Surrogate-model predictions

P63/mmc Dy(10-10) on Fm-3m TbAs(100) by ML-predicted r2SCAN+rVV10 => ideal work of separation (W_sep) 1.8 J m-2
cubic strontium sulfide (100) with a kesterite Cu2ZnGeTe4(001) overlayer by ML-predicted r2SCAN+rVV10 => ideal work of separation (W_sep) 0.7 J m-2
hexagonal yttrium diboride (11-20) with a tetragonal molybdenum dioxide (101) overlayer by ML-predicted r2SCAN+rVV10 => ideal work of separation (W_sep) 2.75 J m-2
monoclinic hafnium triselenide (10-1) with a tetragonal hafnium dihydride (101) overlayer by ML-predicted r2SCAN+rVV10 (remark: this method failed a lab check: work of separation) => ideal work of separation (W_sep) 1.61 J m-2
B2 YAg(111) with a fcc copper(100) overlayer by ML-predicted r2SCAN+rVV10 => ideal work of separation (W_sep) 2.65 J m-2
interface between hafnium(0001) and Pd-terminated PdCoO2(0001) (delafossite structure) by ML-predicted r2SCAN+rVV10 (remark: this method has passed no lab check, and failed one on pairs that react) => separation work 6.06 J m-2
cubic lanthanum dihydride (111) with an orthorhombic CaAg(010) overlayer by ML-predicted r2SCAN+rVV10 => ideal work of separation (W_sep) 0.79 J m-2
orthorhombic scandium monosilicide (001) with a tetragonal pentamolybdenum trisilicide (110) overlayer by ML-predicted r2SCAN+rVV10 => ideal work of separation (W_sep) 2.97 J m-2
P63/mmc Mg(0001) on I4/mcm V5Si3(101) by ML-predicted r2SCAN+rVV10 => ideal work of separation (W_sep) 2.24 J m-2
Ima2 Sr2In2O5(100) on F-43m CuI(100) by ML-predicted r2SCAN+rVV10 => ideal work of separation (W_sep) 1.72 J m-2
trigonal calcium magnesium nitride (0001) with a hexagonal LaZn5(0001) overlayer by ML-predicted r2SCAN+rVV10 (remark: this method failed a lab check: work of separation) => ideal work of separation (W_sep) 1.33 J m-2
Pnma Ni3B(001) on P4/nmm Ta2Se(001) by ML-predicted r2SCAN+rVV10 => ideal work of separation (W_sep) 1.53 J m-2